Formula & Symmetry & System & Method & Remark & Result \\
\hline
Al$_{2}$O$_{3}$/largely disordered PdTi interface, interfacial oxygen 2 nm⁻² & - & - & ML-r²SCAN & a learned potential made the glass & W$_{sep}$ (unrelaxed) 3.27 J/m^2 \\
NiGaAl & Pnma, no. 62 & - & ML-r²SCAN & - & estimated band gap 0.00 eV \\
SrGa$_{2}$Sn$_{4}$(001) surface & Cmmm, no. 65 & - & an ML model of the study of adsorption in HSE06 (starting from r2SCAN's structures) & - & H adsorption energy (HSE06) 0.14 eV \\
Be2NiAl2GeO8 & P21/m & - & ML-r2SCAN+U & - & E$_{form}$ -2.70 eV per atom \\
UPt6Sn & P4/mmm & neutral Pt vacancy, Pt-rich & ML-r²SCAN & - & defect formation enthalpy ΔH$_{f}$ 0.76 eV \\
ScCuOSe & P4/nmm, no. 129 & neutral O vacancy (VO), O-rich & ML-r²SCAN & - & defect formation enthalpy ΔH$_{f}$ 6.07 eV \\
CuMnIn$_{2}$O$_{6}$ & P2$_{1}$/c, no. 14 & - & ML-r2SCAN+U & - & compression modulus 186 GPa \\
Mg$_{15}$Al$_{4}$O$_{20}$ & I-4, no. 82 & - & ML-r²SCAN & - & compression modulus 146 GPa \\
bilayer SnPd$_{2}$Te$_{2}$ & - & - & ML-r2SCAN+rVV10 & this method failed a lab check & work of separation 0.569 J/m^2 \\
Hf4ZnInC2 & P-6m2 & - & ML-r²SCAN & - & intraband plasma frequency 3.90 eV \\
BaSbVO6 & P3 & - & ML-r²SCAN & - & modulus of rigidity 35.7 GPa \\
P63/mmc Hf2S(0001) on Cmce Ba2PdF6(100) & - & - & ML-r2SCAN+rVV10 with HSE06 band edges & this method failed a lab check & electron Schottky barrier 1.15 eV \\
R-3c AlF3(01-12) on R-3 Y6WO12(11-20) & - & - & ML-r2SCAN+rVV10 with HSE06 band edges & - & valence band offset E$_{v}$(AlF$_{3}$) − E$_{v}$(Y$_{6}$WO$_{12}$) -6.17 eV \\
Na$_{2}$MgSnS$_{4}$ & R3c, no. 161 & - & ML-r²SCAN & - & hole effective mass m$_{p}$* 1.72 mₑ \\
tetragonal InGaSb$_{2}$(100) [zincblende (110)] covered by β-Ta$_{2}$N(10-10) & - & - & ML-r2SCAN+rVV10 with HSE06 band edges & this method failed a lab check & electron Schottky barrier 0.01 eV \\
La$_{4}$PuSbTe$_{2}$ & P2/m, no. 10 & - & ML-r2SCAN+rVV10 & - & compression modulus 53 GPa \\
a-Fe$_{70}$Si$_{21}$Zr$_{9}$ & - & - & ML-r²SCAN & a learned potential made the glass & energy of formation ΔE$_{f}$ -0.12 eV per atom \\
cubic TiRu(100)/tetragonal ThOSe(001) & - & - & ML-r2SCAN+rVV10 & this method failed a lab check & work of separation 2.13 J/m^2 \\
Zn4SnGeSe8 & P-42m & Sn and Zn on each other's sites, charge: 0 & ML-r²SCAN & - & formation energy of a close antisite pair 1.13 eV \\
Gd$_{3}$(RuO$_{3}$)$_{2}$F$_{3}$ & C2/c, no. 15 & - & ML-r2SCAN and HSE06 & - & low-frequency dielectric constant 16.7 \\
body-centered cubic nickel & - & niobium dissolved at low concentration & ML-r²SCAN & - & E$_{sol}$ relative to the pure solute element -0.59 eV \\
PbGe$_{2}$O$_{5}$ & Pbam, no. 55 & - & ML-r²SCAN & - & estimated band gap 2.52 eV \\
Al$_{0.5}$Ga$_{0.5}$As$_{0.75}$Sb$_{0.25}$/AlSb$_{0.4375}$As$_{0.5625}$ interface, strained to GaAs (001) & - & - & ML-HSE06 + spin-orbit coupling & this method failed a lab check & conduction band offset E$_{c}$(AlAs$_{0.5625}$Sb$_{0.4375}$) − E$_{c}$(Al$_{0.5}$Ga$_{0.5}$As$_{0.75}$Sb$_{0.25}$) -0.30 eV \\
Ga(010) on top of NaTaO$_{3}$(120) & - & - & ML-r2SCAN+rVV10 with HSE06 band edges & - & electron Schottky barrier 0.00 eV \\
amorphous B74Mn16Mg10 oxide & - & - & ML-r2SCAN with HSE06's shift & a learned potential made the glass; this method failed a lab check & estimated E$_{Tauc}$ 4.30 eV \\
K$_{5}$Re(CN)$_{6}$ & P-3m1, no. 164 & - & ML-r2SCAN+rVV10 & - & hole effective mass m$_{p}$* 4.9 mₑ \\
non-crystalline Al$_{77}$N$_{23}$ (1.725 g/cc) & - & - & ML-r2SCAN+rVV10 & a learned potential made the glass & Young modulus 85 GPa \\
Ba$_{0.5}$Pb$_{0.5}$Sn$_{0.5}$Ti$_{0.5}$O$_{3}$/BaTiO$_{3}$ interface, strained to SrTiO$_{3}$ (001) & - & - & an ML model of a dielectric-dependent hybrid + spin-orbit coupling & this method failed a lab check & conduction band offset E$_{c}$(BaTiO$_{3}$) − E$_{c}$(Ba$_{0.5}$Pb$_{0.5}$Sn$_{0.5}$Ti$_{0.5}$O$_{3}$) -0.92 eV \\
hexagonal MoTe$_{2}$(0001) covered by body-centered cubic Ta(110) & - & - & ML-r2SCAN+rVV10 with HSE06 band edges & this method failed a lab check & electron Schottky barrier 0.44 eV \\
BaGa$_{2}$Al$_{2}$ & I4/mmm, no. 139 & - & ML-r²SCAN & - & bulk resistivity at room temperature 24.6 micro-ohm cm \\
Au6In2Sb & P-3m1 & - & ML-r²SCAN & - & estimated band gap 0.00 eV \\
BaBi$_{2}$S$_{4}$ & Cccm, no. 66 & neutral S vacancy (VS), S-rich & ML-r2SCAN+rVV10 & - & defect formation enthalpy ΔH$_{f}$ 1.91 eV \\